A fitted model's guesses (not calculations):

ML-r2SCAN run on Cu1 Ge14 Ni3 Pt3 (R3) finished: shear modulus = 32.9 GPa
ML-r2SCAN+rVV10 with HSE06 band edges run on F-43m CdS(111)A on P63/mmc MoS2(0001) finished: valence offset (film less substrate) = 0.06 eV